Approximate values: calculated results with some random noise added.

Within the approximate r²SCAN approximation, the binding energy of the complex for Ge_Si⁰ + P_Si⁺ -> (Ge_Si–P_Si)⁺ (positive if bound) for a Ge-for-Si substitution neighboring a P-for-Si substitution in 4H-carborundum (#186) takes the value 0.08 eV.
Using approximate HSE, we find that the binding energy of the complex for Fermi energy at the valence band edge (positive if bound) for F on O's site next to Na on Mg's site in MgO (Fm-3m) is about 0.65 eV.
Entry for C on N's site next to a vacancy of O in Si2N2O (Cmc21): approximate HSE binding energy of the complex for C_N⁻ + V_O⁰ -> (C_N–V_O)⁻ (positive if bound) = about 0.4 eV.
Modelling an O interstitial neighboring an O interstitial in orthorhombic hafnium dioxide (#29) (remark: the host may rearrange around O_i(+2)) with approximate HSE, one finds that the binding energy of the complex for Fermi level at the host's own trapped hole's level (positive if bound) is about -0.62 eV.
Approximate HSE puts the binding energy of the complex for Al_Mg⁺ + N_O³⁺ -> (Al_Mg–N_O)⁴⁺ (positive if bound) for an Al-for-Mg substitution neighboring a N-for-O substitution in cubic magnesium monoxide (#225) (remark: Al_Mg–N_O(+4) may not be converged) at about -0.51 eV.
The approximate HSE data give the binding energy of the complex for P_C⁺ + S_C⁰ + e⁻ -> (P_C–S_C)⁰ (positive if bound) for P on C's site next to S on C's site in 4H-SiC (P63mc) as about -0.28 eV.
In the approximate PBE0 description of a Si-for-Zr substitution neighboring an O vacancy in m-zirconium oxide, the binding energy of the complex for Si_Zr⁻ + V_O⁰ -> (Si_Zr–V_O)⁻ (positive if bound) is about 0.8 eV.
According to approximate HSE, the binding energy of the complex for H_i⁻ + N_i³⁻ -> (H_i–N_i)⁴⁻ (positive if bound) for a H interstitial defect neighboring a N interstitial in wurtzite aluminium nitride (#186) (remark: H_i–N_i(-4) may not be converged) equals -1.06 eV.
Approximate HSE | Ga on Si's site next to Hf on Si's site in alpha-quartz SiO2 (P3221) (remark: Ga_Si–Hf_Si(+1) has rearranged away from the named sites; the host may rearrange around Ga_Si–Hf_Si(+1)) | binding energy of the complex for Fermi energy at the valence band edge (positive if bound) | about 0.7 eV
System: Zn on Ga's site next to a vacancy of P in zinc-blende GaP (F-43m) (remark: v_P can rearrange into a lower defect); functional: approximate r²SCAN; binding energy of the complex for Zn_Ga⁻ + V_P⁰ -> (Zn_Ga–V_P)⁻ (positive if bound): about 0.5 eV.
System: Al on Y's site next to Al on Y's site in cubic Y2O3 (Ia-3); functional: approximate HSE; binding energy of the complex for Al_Y⁰ + Al_Y⁺ -> (Al_Y–Al_Y)⁺ (positive if bound): about 1.04 eV.
Entry for a Nb-for-Hf substitution neighboring a F interstitial defect in monoclinic hafnium dioxide (remark: Nb_Hf–F_i can rearrange into a lower defect; F_i can rearrange into a lower defect): approximate HSE binding energy of the complex for Nb_Hf⁻ + F_i⁻ -> (Nb_Hf–F_i)²⁻ (positive if bound) = about 0.36 eV.
For Al on Ga's site next to Be on Ga's site in β-Ga2O3 (C2/m), the binding energy of the complex for Al_Ga⁰ + Be_Ga⁺ -> (Al_Ga–Be_Ga)⁺ (positive if bound) expected from approximate HSE is about 0.71 eV.
With the approximate PBE0 functional, the binding energy of the complex for P_Si⁺ + Sn_Si⁰ -> (P_Si–Sn_Si)⁺ (positive if bound) for a P-for-Si substitution neighboring a Sn-for-Si substitution in α-quartz silicon(IV) oxide works out to 0.76 eV.
Our approximate HSE estimate of the binding energy of the complex for C_As⁻ + V_B⁰ + h⁺ -> (C_As–V_B)⁰ (positive if bound) for a C-for-As substitution neighboring a B vacancy in cubic boron monoarsenide (#216) is about 1.1 eV.
